# Predictions of a model fitted to DFT for known or invented materials

Na6Au2Zn [C2/m, No. 12], (10-1) face by ML-BEEF-vdW, on RPBE's structures => adsorption energy of CO by BEEF-vdW -0.29 eV
amorphous (ZrO2)0.65(Nb2O5)0.25(TiO2)0.1 by ML-r²SCAN+rVV10 (remark: a learned potential made the glass) => Young's modulus 110 GPa